Machine-learning estimates, not calculations

At the ML-estimated HSE06 level, the As_O–Re_Ga complex in monoclinic Ga2O3 (remark: shallow levels aren't counted) shows a (6+/5+) CTL above the VBM of 0.8 eV.

At the surrogate HSE06 level, Fe on Al's site next to Sb on Al's site in wurtzite AlN (P63mc) (remark: shallow levels aren't counted) shows an acceptor ionization energy (0/-) of 4.08 eV.